Estimates for ideal, clean interfaces

Calculations on a film of ZrB12(110) on InTe(110) with ML-predicted r2SCAN+rVV10 yield a work of separation (WoS) of 1.71 J/m^2.

With ML-predicted r2SCAN+rVV10, we obtain for a film of SrSn(001) on Cr5B3(112) a work of separation (WoS) of 2.21 J/m^2.